Estimates for ideal, clean interfaces

formula & theory & remark & work of separation W$_{sep}$ [J m-2] \\
\hline
trigonal BeF$_{2}$(10$\bar{1}$1) deposited on cubic AgBr(110) & estimated r²SCAN+rVV10 & - & 0.4 \\
hexagonal AlN(0001)A deposited on antifluorite Li$_{2}$O(111) & estimated r²SCAN+rVV10 & - & 2.4 \\
A15 Nb$_{3}$Te(110) deposited on tetragonal HfO$_{2}$(100) & estimated r²SCAN+rVV10 & this method failed a lab check: work of separation & 2.3 \\
hexagonal Re(10$\bar{1}$0) deposited on trigonal SrMg$_{2}$Sb$_{2}$(10$\bar{1}$1) & estimated r²SCAN+rVV10 & this method failed a lab check: work of separation & 1.7 \\